crystal & space group & theory & me* along c [m_e] \\
\hline
orthorhombic YIrGeO5 & Pbam, #55 & ML-r2SCAN+U & 0.61 \\
orthorhombic BaTcH9 & Cmcm, #63 & ML-DFT (r2SCAN) & 0.83 \\